Learned estimates of DFT results for real and hypothetical materials.

V4Bi2O13 [P1]; ML-r2SCAN+U; me*: 4 m₀
C4H12BKO12Sr [P1, no. 1]; ML-r2SCAN+rVV10; me*: 7 m₀